formula  symmetry  system  method  surface energy [J/m²]
(102)-oriented Ni2AgGa3 surface  #129  -  ML-DFT-r2SCAN  1.05
BaLaPt2Sb2  P-3m1  (01-12) surface  ML-r²SCAN+rVV10  0.97